| compound | symmetry | method | enthalpy of formation [eV per atom] |
|---|---|---|---|
| Li<sub>2</sub>NdCuOSe<sub>2</sub> | No. 129 | ML-r2SCAN+rVV10 | -1.8 |
| FeMoO3 | R3m | ML-r2SCAN+U | -1.8 |